La9Y4Be2Sn18 in P21/c
functional: ML-r2SCAN+rVV10
figure of merit ρ_0λ: 43.0 ×10⁻¹⁶ Ω m²

TlDyS2 in R-3m, at 300 K
functional: ML-r2SCAN+rVV10
50% quantile of the κ_L-weighted phonon frequency distribution: 57.4 cm⁻¹

In2SiTe3 in P-1
functional: ML-r2SCAN+rVV10 shifted to the HSE06 gap
direct absorption onset at α = 10 μm⁻¹: 1.51 eV

Sr₃Na₂P₄ in P2₁/c
functional: ML-r²SCAN
highest longitudinal-optic mode frequency at the Brillouin zone centre: 367 cm⁻¹